# Neural-network predictions for possibly hypothetical materials (not first-principles results)

crystal  method  remark  work of separation (WoS) [J/m^2]
CrVO4-type InVO4(001) covered by CaF2-type NiSi2(111)  ML-r²SCAN+rVV10  this method failed a lab check  1.56
P-4m2 InGaSb2(001) [zincblende (100)] on P21/m TaSe3(10-2)  ML-r²SCAN+rVV10  this method failed a lab check  0.41
rhombohedral NaInSe2(11-20) covered by tetragonal KAgO(211)  ML-r²SCAN+rVV10  this method failed a lab check  0.59
orthorhombic BaPd(010) covered by body-centered cubic W(100)  ML-r²SCAN+rVV10  this method failed a lab check  1.91
TaN(10-10) [P-6m2] covered by cubic NaCl(100), lattice match 2  ML-r²SCAN+rVV10  this method failed a lab check  0.32
cubic AlAs(110) covered by orthorhombic AlTaO4(010)  ML-r²SCAN+rVV10  this method failed a lab check  0.81
I4/mmm Pt2Si(112) on R-3m CdCN2(01-12)  ML-r²SCAN+rVV10  this method failed a lab check  0.97
cubic PbSe(110) covered by orthorhombic Sc2Te3(001)  ML-r²SCAN+rVV10  this method failed a lab check  0.68
P2/c GdTaO4(11-1) on R-3c TeO3(01-12)  ML-r²SCAN+rVV10  this method failed a lab check  1.98
tetragonal ZnCN2(110) covered by body-centered cubic Li(110)  ML-r²SCAN+rVV10  this method failed a lab check  1.20
orthorhombic Cr3C2(101) covered by body-centered cubic Nb(110)  ML-r²SCAN+rVV10  this method failed a lab check  4.99
P63/mmc Na3Sb(0001) on F-43m InAs(100)  ML-r²SCAN+rVV10  this method failed a lab check  0.86